Estimated by a model fitted to DFT

A Co interstitial defect paired with a single vacancy in diamond cubic Si was studied in surrogate HSE06 hybrid DFT, where its Eb (Fermi energy at the valence band edge, energy released on pairing) equals 0.91 eV.
A N interstitial defect paired with a K interstitial defect in monoclinic HfO2 [P21/c, No. 14] was studied in estimated HSE06 hybrid DFT, where its Eb (Fermi energy at the conduction band edge, energy released on pairing) equals 0.91 eV.
Within ML-HSE06 hybrid DFT, a Na interstitial defect paired with Si replacing Ga in wurtzite GaN is found to have an Eb (neutral pair from neutral constituents, energy released on pairing) of -0.49 eV.
Within ML-predicted HSE06 hybrid DFT, a Be interstitial defect paired with B replacing Ga in zincblende GaAs is found to have an Eb ((B_Ga-Be_i)^{••} from B_Ga^{×} + Be_i^{••}, energy released on pairing) of 0.14 eV.
Within estimated HSE06 hybrid DFT, Mg on In's site next to interstitial O in bixbyite In2O3 [Ia-3] is found to have an Eb ((Mg_In-O_i)^{••} from Mg_In^{×} + O_i^{••}, energy released on pairing) of 1.16 eV.
Within estimated HSE06 hybrid DFT, Na replacing La paired with Be replacing La in A-La2O3 is found to have an Eb (neutral pair from neutral constituents, energy released on pairing) of 0.87 eV.
Within ML-HSE06 hybrid DFT, La replacing Si paired with Ga replacing N in β-Si3N4 [P63/m, No. 176] is found to have an Eb (neutral pair from neutral constituents, energy released on pairing) of 2.5 eV.
Vacancy-mediated Ru diffusion on the C sublattice in 4H-SiC (net charge 0) was studied in estimated r2SCAN meta-GGA, where its migration barrier equals 4.68 eV.